Approximate values from a learned model for known or invented materials (not first-principles results):

ML-r²SCAN, against HSE06's band edges run on NbScO₄ (space group P2/c), Zr_Nb finished: depth of the deepest CTL from the closest band edge = 1.0 eV
ML-r²SCAN+rVV10 run on rhombohedral Ba₃Nb₂O₈(01-12)/trigonal ZrS₂(0001) finished: closest atomic contact across the interface = 2.7 angstrom
ML-r²SCAN+U run on CoSrGeO₄ (space group Pc) finished: ΔE to next VB (same spin) = 0.00 eV
ML-r²SCAN+rVV10 run on SnBi₂Se₄ (space group R-3m) finished: hole effective mass in the ab plane = 0.29 m0
ML-r2SCAN meta-GGA run on RuGa₆Ta₁₀ (space group P-31m) finished: estimated band gap with SOC = 0.0 eV
ML-r2SCAN meta-GGA run on Ga₃InCu₂ (space group C2/c) finished: rms Fermi velocity ⟨v_F²⟩^(1/2) = 9 ×10⁵ m/s
ML-r2SCAN meta-GGA run on Pt₅In₂Mg₁₆Ba₂ (space group R3m) finished: ratio of absorption cross-section to particle volume for a small sphere suspended in water at wavelengths of 400 to 700 nm = 22 μm²/μm³
ML-r²SCAN+U run on Fe₃VB₃O₉ (space group R-3) finished: electron effective mass me* along the c direction = 18 m0
ML-r2SCAN meta-GGA run on Al₄Pd₃Ni (space group R3) finished: plasma frequency along the direction where it is lowest = 3.8 eV
ML-r²SCAN+U run on BiCrCoO₆ (space group P4₂nm) finished: ΔE to next VB (same spin) = 0.00 eV
ML-r2SCAN meta-GGA run on BaMn3Cr15Ge2Au2 (space group Pm) finished: LSPR quality factor −ε′/ε″ (λ = 633 nm) = 0.0
ML-r²SCAN+U run on Ra₆VInB₆O₁₈ (space group P-1), temp. 300 K finished: lattice thermal conductivity of a polycrystal with 100 nm grains = 1.1 W/mK
ML-r²SCAN+rVV10 run on Cu₃LiAs₄F₂ (space group P-3m1) finished: color coordinate L* = 69
ML-r²SCAN shifted to the HSE06 gap run on Al₂SrH₈ (space group C2/m) finished: photon energy hν at the 10 per micron onset of direct absorption = 5.7 eV
ML-r²SCAN+rVV10 run on Mg₃Ca₃Se₄S₂(001) surface (space group P-1) finished: estimated surface band gap = 2.8 eV
ML-r²SCAN+rVV10 run on In₃Hg₂Li₃Te₈ (space group P-4) finished: Debye temperature from the mean phonon frequency = 254 K